# ML estimates for real and hypothetical materials (not calculations)

Compound & Symmetry & Case & Theory & Remark & Result \\
\hline
AlMgN$_{3}$Si & Cc, no. 9 & - & ML-DFT (r2SCAN) & - & heat of formation -1.44 eV per atom \\
LiNaS$_{4}$Ta$_{2}$ & P$\bar{3}$m1, no. 164 & antisite Ta on the S sublattice & ML-hybrid DFT (HSE06) & further charges may be stable & (+/0) charge transition level above the VBM 0.38 eV \\
Si$_{1-x}$Ge$_{x}$ (x = 0.34375)/Si$_{1-x}$Ge$_{x}$ (x = 0.0625) heterostructure, strained to GaAs (001) & - & - & ML-HSE06+SOC & this method failed a lab check & conduction-band edge of Si$_{0.9375}$Ge$_{0.0625}$ above that of Si$_{0.65625}$Ge$_{0.34375}$ -0.23 eV \\
Ti3In on amorphous HfO2 & - & - & ML-DFT (r2SCAN) & a learned potential made the glass; this method failed a lab check & effective work function 3.61 eV \\
CeTe$_{3}$Y & Cmcm, no. 63 & vacancy on the Te sublattice, at the chemical potential limit most favorable to the defect & ML-r2SCAN+rVV10 with HSE06 band edges & further charges may be stable & formation energy for E$_{F}$ in the middle of the band gap 1.21 eV \\
Bi$_{2}$SSe$_{2}$ (0001) & P$\bar{3}$m1, no. 164 & - & ML-r2SCAN+rVV10 & - & IP 6.14 eV \\
AlN$_{2}$OP & C2/c, no. 15 & neutral vacancy on the O sublattice, O-rich chemical potentials & ML-DFT (r2SCAN) & - & defect formation energy 5.53 eV \\
As$_{3}$K$_{4}$Mg$_{4}$P & P$\bar{1}$, no. 2 & - & ML-HSE06 with spin-orbit coupling & - & predicted bandgap 1.91 eV \\
As$_{6}$Te$_{8}$ThV$_{2}$Y$_{3}$ & C2/m, no. 12 & - & ML-r2SCAN+rVV10 & - & heat of formation -0.93 eV per atom \\
Si$_{1-x}$Ge$_{x}$ (x = 0.4375)/Si$_{1-x}$Ge$_{x}$ (x = 0.25) heterostructure, strained to Si (110) & - & - & ML-HSE06+SOC & this method failed a lab check & conduction-band edge of Si$_{0.75}$Ge$_{0.25}$ above that of Si$_{0.5625}$Ge$_{0.4375}$ -0.04 eV \\
P$_{7}$Ta$_{12}$Zr$_{2}$ & P$\bar{6}$, no. 174 & Ta–Zr antisite pair, charge: 0 & ML-DFT (r2SCAN) & - & ΔE for site exchange of a nearby atom pair 0.86 eV \\
cubic LaTe(100)/monoclinic Y$_{2}$SiO$_{5}$(20$\bar{1}$) interface, coincidence cell 3 & - & - & ML-r2SCAN+rVV10 with HSE06 band edges & this method failed a lab check & n-SBH 1.37 eV \\
MgS$_{1-x}$Se$_{x}$ (x = 0.5625)/GaAs$_{1-x}$P$_{x}$ (x = 0.4375) heterostructure, strained to InP (001) & - & - & ML-HSE06+SOC & this method failed a lab check & valence-band edge of MgS$_{0.4375}$Se$_{0.5625}$ above that of GaAs$_{0.5625}$P$_{0.4375}$ -1.97 eV \\
Al$_{8}$NSb$_{7}$ & F$\bar{4}$3m, no. 216 & - & ML-r2SCAN+rVV10 & - & heat of formation -0.19 eV per atom \\
LaMg2Pt & Cmcm & (001) surface & ML-DFT (r2SCAN) & - & surface energy per unit area 0.99 J/m2 \\
Cl$_{2}$O$_{2}$ScV (100) & Pmm2, no. 25 & - & ML-r2SCAN+U & - & IP 6.04 eV \\
KS$_{8}$Y$_{5}$ & P6$_{3}$/m, no. 176 & - & ML-r2SCAN+rVV10 & - & heat of formation -2.32 eV per atom \\
Cu$_{4}$O$_{17}$Rh$_{2}$RuSr$_{4}$ & P$\bar{3}$m1, no. 164 & - & ML-DFT (r2SCAN) & - & heat of formation -1.50 eV per atom \\
HfGeC6 & P63mc & Ge migration by the vacancy mechanism, charge: 3, path: the easiest & ML-HSE06 on a learned potential's paths & - & E$_{m}$ 1.13 eV \\
amorphous B-Si-Al-O-N (cation ratio B:Si:Al = 47:38:15, N/(N+O) = 0.34) & - & - & ML-r2SCAN+rVV10 & a learned potential made the glass & material density 2.31 g/cm³ \\
AgNbO$_{3}$/Sr$_{0.5}$Pb$_{0.5}$Sn$_{0.75}$Ge$_{0.25}$O$_{3}$ heterostructure, strained to SrTiO$_{3}$ (001) & - & - & an ML model of a dielectric-dependent hybrid+SOC & this method failed a lab check & valence-band edge of AgNbO$_{3}$ above that of Sr$_{0.5}$Pb$_{0.5}$Sn$_{0.75}$Ge$_{0.25}$O$_{3}$ 0.16 eV \\
3C-Ag & - & dilute Sr impurity & ML-DFT (r2SCAN) & - & E$_{sol}$ relative to the pure solute element 0.23 eV \\
B$_{2}$BaO$_{4}$ & Ama2, no. 40 & - & ML-DFT (r2SCAN) & - & heat of formation -2.87 eV per atom \\
amorphous LaSnO$_{x}$ (La:Sn = 66:34) & - & - & ML-DFT (r2SCAN) & a learned potential made the glass & DC dielectric constant 21.4 \\